Surrogate-model predictions

zinc-blende gallium arsenide, Ga monovacancy next to a Ge atom occupying a Ga lattice site (VGa–GeGa)
functional: estimated HSE06
binding energy (positive if they attract) (Ge_Ga(+1) + v_Ga(-1) → Ge_Ga–v_Ga(0)): 0.42 eV

InGaZnO4 (IGZO) (P2/m, No. 10), S atom occupying an O lattice site next to a Hf atom occupying a Ga lattice site (SO–HfGa), long-range-ordered alloy
functional: ML-estimated HSE06
binding energy (positive if they attract) (Hf_Ga(+1) + S_O(0) → Hf_Ga–S_O(+1)): -0.2 eV

periclase (magnesium oxide), La atom occupying a Mg lattice site next to an In atom occupying a Mg lattice site (LaMg–InMg)
functional: ML-predicted HSE06
binding energy (positive if they attract) (Fermi level at the conduction band's bottom): 0.45 eV

monoclinic zirconium dioxide, interstitial N atom next to an In atom occupying a Zr lattice site (N_{i}–In_{Zr})
functional: ML-predicted HSE06
binding energy (positive if they attract) (In_Zr(-1) + N_i(-1) → In_Zr–N_i(-2)): -0.05 eV

beta-silicon nitride (P6_3/m, No. 176), In atom occupying a Si lattice site next to a Fe atom occupying a Si lattice site (InSi–FeSi)
functional: ML-predicted HSE06
binding energy (positive if they attract) (Fe_Si(0) + In_Si(0) → Fe_Si–In_Si(0)): 0.72 eV

rutile SnO2 (P42/mnm), Mg on Sn's site next to N on O's site
functional: ML-predicted HSE06
binding energy (positive if they attract) (Mg_Sn(+1) + N_O(0) → Mg_Sn–N_O(+1)): 3.16 eV

wurtzite GaN (P63mc), Be on Ga's site next to interstitial Ga
functional: ML-estimated HSE06
binding energy (positive if they attract) (between neutral defects): 5.09 eV

c-silicon, interstitial Ni atom next to an interstitial Fe atom (Ni_{i}–Fe_{i})
functional: estimated HSE06
binding energy (positive if they attract) (Fe_i(+1) + Ni_i(0) → Fe_i–Ni_i(+1)): 0.18 eV

rutile germania (P4_2/mnm, No. 136), interstitial Cu atom next to a Na atom occupying a Ge lattice site (Cu_{i}–Na_{Ge})
functional: surrogate HSE06
binding energy (positive if they attract) (Na_Ge(-3) + Cu_i(+1) → Na_Ge–Cu_i(-2)): 1.87 eV

C (Fd-3m), N on C's site next to Si on C's site
functional: estimated HSE06
binding energy (positive if they attract) (Fermi level at the conduction band's bottom): 1.3 eV

ordered Hf0.5Zr0.5O2 (Pc, No. 7), Si atom occupying an O lattice site next to a B atom occupying a Hf lattice site (SiO–BHf), long-range-ordered alloy
functional: estimated HSE06
binding energy (positive if they attract) (B_Hf(-1) + Si_O(+4) → B_Hf–Si_O(+3)): 4.38 eV

alpha-quartz silica (P3_221, No. 154), Be atom occupying a Si lattice site next to an As atom occupying a Si lattice site (BeSi–AsSi)
functional: ML-estimated HSE06
binding energy (positive if they attract) (As_Si(-1) + Be_Si(-2) → As_Si–Be_Si(-3)): -1.36 eV

theta-aluminum oxide (C2/m, No. 12), Al monovacancy next to a W atom occupying an Al lattice site (VAl–WAl)
functional: estimated HSE06
binding energy (positive if they attract) (W_Al(+2) + v_Al(-3) → W_Al–v_Al(-1)): 3.21 eV

zincite (zinc oxide), interstitial H atom next to a Nb atom occupying a Zn lattice site (H_{i}–Nb_{Zn})
functional: ML-HSE06
binding energy (positive if they attract) (Nb_Zn(+3) + H_i(+1) → Nb_Zn–H_i(+4)): -1.23 eV

4H-silicon carbide (P6_3mc, No. 186), B atom occupying a C lattice site next to an Al atom occupying a C lattice site (BC–AlC)
functional: estimated HSE06
binding energy (positive if they attract) (between neutral defects): 1.33 eV

anatase titanium dioxide (I4_1/amd, No. 141), Si atom occupying a Ti lattice site next to a Na atom occupying a Ti lattice site (SiTi–NaTi)
functional: estimated HSE06
binding energy (positive if they attract) (Na_Ti(-1) + Si_Ti(0) → Na_Ti–Si_Ti(-1)): 0.73 eV

β-gallium(III) oxide (C2/m, No. 12), interstitial F atom next to an interstitial Cl atom (F_{i}–Cl_{i})
functional: ML-predicted HSE06
binding energy (positive if they attract) (Cl_i(-1) + F_i(-1) → Cl_i–F_i(-2)): 0.28 eV

2H-tungsten disulfide, Y atom occupying a W lattice site next to a Mg atom occupying a W lattice site (YW–MgW)
functional: estimated HSE06
binding energy (positive if they attract) (between neutral defects): 1.43 eV

diamond-cubic germanium (Fd-3m, No. 227), Ti on a lattice site next to Pt on a lattice site (TiGe–PtGe)
functional: estimated HSE06
binding energy (positive if they attract) (Pt_Ge(+1) + Ti_Ge(0) → Pt_Ge–Ti_Ge(+1)): 0.37 eV

wurtzite AlN (P63mc), As on N's site next to P on Al's site
functional: ML-predicted HSE06
binding energy (positive if they attract) (As_N(0) + P_Al(0) → As_N–P_Al(0)): 1.3 eV

rhombohedral LAO (R-3c, No. 167), Sc atom occupying a La lattice site next to a Ge atom occupying an Al lattice site (ScLa–GeAl)
functional: ML-HSE06
binding energy (positive if they attract) (Ge_Al(+1) + Sc_La(+1) → Ge_Al–Sc_La(+2)): -0.1 eV

cubic indium(III) oxide, O interstitial next to an interstitial Cu atom (O_{i}–Cu_{i})
functional: estimated HSE06
binding energy (positive if they attract) (Cu_i(+1) + O_i(0) + e⁻ → Cu_i–O_i(0)): 1.4 eV

hexagonal lanthana, Ta atom occupying a La lattice site next to a C atom occupying an O lattice site (TaLa–CO)
functional: ML-HSE06
binding energy (positive if they attract) (C_O(+4) + Ta_La(+2) → C_O–Ta_La(+6)): 0.17 eV

ceria (cerium dioxide), interstitial Cu atom next to a Ce monovacancy (Cu_{i}–V_{Ce})
functional: ML-predicted HSE06
binding energy (positive if they attract) (between neutral defects): 5.1 eV